Machine-learning estimates, not calculations

ML-estimated hybrid DFT (HSE06) predicts that the As–Y complex (As_N–Y_Al) in aluminum nitride has a binding energy (positive if they attract) (As_N(+1) + Y_Al(0) → As_N–Y_Al(+1)) of 0.15 eV.
ML-hybrid DFT (HSE06) predicts that interstitial K next to interstitial Na in zinc-blende GaP [F-43m] has a binding energy (positive if they attract) (Fermi level at the conduction band's bottom) of -0.1 eV.
ML-estimated hybrid DFT (HSE06) predicts that the In–Ni complex (In_Hf–Ni_Hf) in monoclinic hafnia has a binding energy (positive if they attract) (Fermi level at the host's own trapped hole's level) of 0.34 eV.
estimated hybrid DFT (HSE06) predicts that the Ag–N complex (Ag_Si–N_Si) in silicon has a binding energy (positive if they attract) (Ag_Si(-1) + N_Si(0) → Ag_Si–N_Si(-1)) of 2 eV.
ML-predicted hybrid DFT (HSE06) gives the Ga–N complex (Ga_i–N_i) in β-gallium(III) oxide [C2/m, No. 12] a binding energy (positive if they attract) (Ga_i(+1) + N_i(-1) → Ga_i–N_i(0)) of 1.45 eV.
estimated hybrid DFT (HSE06) predicts that the Sn–Mg complex (Sn_Mg–Mg_i) in magnesium oxide has a binding energy (positive if they attract) (Sn_Mg(-1) + Mg_i(0) → Sn_Mg–Mg_i(-1)) of 1.8 eV.
estimated hybrid DFT (HSE06) gives the Al–Zr complex (Al_Si–Zr_Si) in β-silicon nitride a binding energy (positive if they attract) (Fermi level at the valence band's top) of 0.07 eV.
surrogate hybrid DFT (HSE06) predicts that the Be–Lu complex (Be_In–Lu_Ga) in monoclinic IGZO [P2/m, No. 10] (atomically ordered alloy) has a binding energy (positive if they attract) (Be_In(-1) + Lu_Ga(0) → Be_In–Lu_Ga(-1)) of 0.32 eV.
estimated hybrid DFT (HSE06) predicts that the Sn–Li complex (Sn_Zn–Li_i) in zinc oxide has a binding energy (positive if they attract) (between neutral defects) of 0.06 eV.
ML-predicted hybrid DFT (HSE06) predicts that the F–Ti complex (F_P–Ti_In) in indium phosphide has a binding energy (positive if they attract) (Fermi level at the valence band's top) of -0.28 eV.
ML-estimated hybrid DFT (HSE06) gives the Ga–Mn complex (Ga_Si–Mn_i) in zinc-blende SiGe [F-43m, No. 216] (atomically ordered alloy) a binding energy (positive if they attract) (Ga_Si(-1) + Mn_i(+1) → Ga_Si–Mn_i(0)) of 0.51 eV.
surrogate hybrid DFT (HSE06) gives N on C's site next to interstitial Na in C [Fd-3m] a binding energy (positive if they attract) (N_C(0) + Na_i(+1) → N_C–Na_i(+1)) of 0.83 eV.
estimated hybrid DFT (HSE06) predicts that a scandium divacancy (V_Sc–V_Sc) in cubic scandia has a binding energy (positive if they attract) (v_Sc(-3) + v_Sc(-3) → v_Sc–v_Sc(-6)) of -1.78 eV.
estimated hybrid DFT (HSE06) gives the Na–P complex (Na_Si–P_Si) in zircon (ZrSiO4) a binding energy (positive if they attract) (between neutral defects) of 5.23 eV.
ML-estimated hybrid DFT (HSE06) predicts that the Ba–Sn complex (Ba_In–Sn_In) in CuAu-I ordered InGaAs2 [P-4m2, No. 115] (atomically ordered alloy) has a binding energy (positive if they attract) (Fermi level at the conduction band's bottom) of 0.34 eV.
ML-predicted hybrid DFT (HSE06) predicts that the Cl–Hf complex (Cl_O–Hf_Zr) in m-zirconium dioxide has a binding energy (positive if they attract) (Cl_O(+3) + Hf_Zr(0) → Cl_O–Hf_Zr(+3)) of -0.04 eV.
estimated hybrid DFT (HSE06) gives the In–H complex (In_W–H_i) in 2H-tungsten disulfide [P63/mmc, No. 194] a binding energy (positive if they attract) (In_W(-1) + H_i(+1) → In_W–H_i(0)) of 0.83 eV.
ML-estimated hybrid DFT (HSE06) predicts that the Ag–Nb complex (Ag_Ti–Nb_Ti) in anatase (titanium dioxide) has a binding energy (positive if they attract) (Ag_Ti(-1) + Nb_Ti(+1) → Ag_Ti–Nb_Ti(0)) of 0.2 eV.
ML-estimated hybrid DFT (HSE06) gives the Ba–Ge complex (Ba_Ga–Ge_Ga) in gallium nitride a binding energy (positive if they attract) (Ba_Ga(0) + Ge_Ga(+1) → Ba_Ga–Ge_Ga(+1)) of 0.32 eV.
ML-estimated hybrid DFT (HSE06) predicts that the As–N complex (As_O–N_Si) in sinoite (disilicon dinitride oxide) has a binding energy (positive if they attract) (As_O(-1) + N_Si(-2) → As_O–N_Si(-3)) of 0.94 eV.
ML-predicted hybrid DFT (HSE06) gives the C–Ca complex (C_Sn–Ca_Sn) in rutile tin dioxide a binding energy (positive if they attract) (Fermi level at mid-gap) of 1.17 eV.
ML-predicted hybrid DFT (HSE06) predicts that the I–C complex (I_Te–C_i) in cadmium telluride has a binding energy (positive if they attract) (between neutral defects) of 0.32 eV.
ML-estimated hybrid DFT (HSE06) gives the Ni–Ti complex (Ni_B–Ti_B) in hexagonal boron nitride a binding energy (positive if they attract) (Ni_B(-1) + Ti_B(+1) → Ni_B–Ti_B(0)) of 1.54 eV.
estimated hybrid DFT (HSE06) predicts that the F–N complex (F_C–N_C) in 3C-silicon carbide [F-43m, No. 216] has a binding energy (positive if they attract) (F_C(+3) + N_C(+1) → F_C–N_C(+4)) of -1.28 eV.
estimated hybrid DFT (HSE06) predicts that the Lu–N complex (Lu_Y–N_i) in bixbyite yttria has a binding energy (positive if they attract) (Lu_Y(0) + N_i(+1) → Lu_Y–N_i(+1)) of 0.22 eV.
ML-estimated hybrid DFT (HSE06) predicts that the Ni–Na complex (Ni_Ga–Na_i) in gallium arsenide has a binding energy (positive if they attract) (between neutral defects) of 1.54 eV.
ML-estimated hybrid DFT (HSE06) gives the Sr–F complex (Sr_Si–F_i) in α-quartz silica a binding energy (positive if they attract) (Sr_Si(+1) + F_i(+1) → Sr_Si–F_i(+2)) of 2.11 eV.
ML-estimated hybrid DFT (HSE06) gives the Be–Mn complex (Be_Ge–Mn_i) in germanium a binding energy (positive if they attract) (Fermi level at the conduction band's bottom) of 0.84 eV.
ML-predicted hybrid DFT (HSE06) predicts that the Te–vacancy complex (Te_O–V_Si) in tetragonal hafnium silicate [I41/amd, No. 141] has a binding energy (positive if they attract) (Te_O(+3) + v_Si(0) → Te_O–v_Si(+3)) of 8.21 eV.
ML-estimated hybrid DFT (HSE06) gives the Cu–F complex (Cu_i–F_i) in α-tin monoxide a binding energy (positive if they attract) (between neutral defects) of 1 eV.
ML-hybrid DFT (HSE06) predicts that the Be–Ti complex (Be_Hf–Ti_Hf) in monoclinic HZO [Pc, No. 7] (atomically ordered alloy) has a binding energy (positive if they attract) (Be_Hf(+1) + Ti_Hf(0) → Be_Hf–Ti_Hf(+1)) of 0.43 eV.
estimated hybrid DFT (HSE06) predicts that Sc on Ca's site next to a vacancy of Ca in CaF2 [Fm-3m] has a binding energy (positive if they attract) (Sc_Ca(-1) + v_Ca(-2) → Sc_Ca–v_Ca(-3)) of -0.56 eV.